GaAs0.6875P0.1875Sb0.125/Mg0.4375Hg0.5625S0.6875Se0.3125 heterostructure, strained to GaAs0.6875P0.3125 (001) / ML-HSE06 + SOC / predicted band gap of Mg0.4375Hg0.5625S0.6875Se0.3125: 1.51 eV
In0.6875Ga0.3125As/In0.3125Al0.1875Ga0.5As heterostructure, strained to GaSb (001) / ML-HSE06 + SOC / predicted band gap of In0.3125Al0.1875Ga0.5As: 0.435 eV
In0.0625Al0.5625Ga0.375N/In0.125Al0.875N heterostructure, strained to GaN (0001) / ML-HSE06 + SOC / predicted band gap of In0.125Al0.875N: 4.35 eV
Mg0.125Zn0.875O/Al0.625Ga0.375N heterostructure, strained to AlN (0001) / ML-HSE06 + SOC / predicted band gap of Al0.625Ga0.375N: 4.35 eV
Al0.25Ga0.75Sb/Al0.5Ga0.5Sb heterostructure, strained to In0.25Ga0.75As (001) / ML-HSE06 + SOC / predicted band gap of Al0.5Ga0.5Sb: 0.77 eV
CdS0.125Se0.875/ZnTe heterostructure, strained to CdSe0.75Te0.25 (110) / ML-HSE06 + SOC / predicted band gap of ZnTe: 1.71 eV
CdSe/Cd0.0625Mg0.9375S0.5Te0.5 on GaSb(001) / ML-HSE06 + SOC / predicted band gap of Cd0.0625Mg0.9375S0.5Te0.5: 2.84 eV
In0.25Al0.1875Ga0.5625As0.1875P0.8125/Zn0.625Cd0.375S0.8125Se0.1875 heterostructure, strained to ZnSe (001) / ML-HSE06 + SOC / predicted band gap of Zn0.625Cd0.375S0.8125Se0.1875: 2.48 eV
GaAs/In0.5625Ga0.4375As0.8125Sb0.1875 heterostructure, strained to Al0.0625Ga0.9375As0.625Sb0.375 (001) / ML-HSE06 + SOC / predicted band gap of In0.5625Ga0.4375As0.8125Sb0.1875: 0.388 eV
In0.625Al0.375As/AlAs0.375Sb0.625 heterostructure, strained to InP (001) / ML-HSE06 + SOC / predicted band gap of AlAs0.375Sb0.625: 1.40 eV
GaAs/Ge0.90625Sn0.09375 on Si0.25Ge0.75(001) / ML-HSE06 + SOC / predicted band gap of Ge0.90625Sn0.09375: 0.389 eV
Al0.4375Ga0.5625N/In0.25Al0.75N heterostructure, strained to Al0.3125Ga0.6875N (10−10) / ML-HSE06 + SOC / predicted band gap of In0.25Al0.75N: 3.56 eV